Estimated by a model fitted to DFT

surrogate HSE06 run on 4H-silicon carbide (space group #186), complex of substitutional platinum on the carbon site and a hydrogen interstitial finished: binding energy Eb (Pt(C)[0] + H(i)[1−] -> (Pt(C)-H(i))[1−], positive if bound) = 1.39 eV
ML-r2SCAN run on tetragonal tin monoxide, interstitial arsenic diffusion, charge state +1 finished: migration barrier = 0.79 eV